ML-r²SCAN+rVV10 predicts that a trigonal BaMg2P2 (0001)/cubic CaS (100) stack (remark: this method failed a lab check) has a work of separation of 0.77 J/m².